Estimates, from a fitted model

# ML-estimated Debye temperature [K]; ML-estimated bulk modulus [GPa]
Nd₀.₉₃Dy₀.₀₇ | 160 33.2
Co₁₂P₇Ru₂ | 454 215
La₃Ge₄Pd₃ | 252 100
Ti₅Si₂Al | 556 130
Li0.3TlSe1.4S0.6 | 142 24.4
SrCuSi₃ | 448 82
Mn₆Al₅P | 516 116
Gd₆SnCo₂ | 193 50
Ca2PdSi3 | 384 70
Na₀.₀₇Ni₀.₉₃O | 594 185
EuFe2Si2 | 365 87
CrAs₂ | 431 121
Ti₃Ge | 375 119
NaAg₃Te₂ (C2/m) | 141 35.8
Ba2CdAl7 | 342 51
EuMo₆Se₈ | 217 58